ML-r2SCAN gives K₆YTmSc₄S₁₂ in C2/m a static relative permittivity of 13.0.

ML-r²SCAN+U and HSE06 predicts that Sr₄MnSn₃O₁₂ in Im3̄m has a static relative permittivity of 24.7.